Output of a DFT surrogate for materials that may not exist.

We ran ML-r2SCAN on melt-quenched amorphous (HfO2)0.77(SiO2)0.13(ZrO2)0.1 (remark: a learned potential made the glass) and found that its dielectric constant κ (static) is 17.1.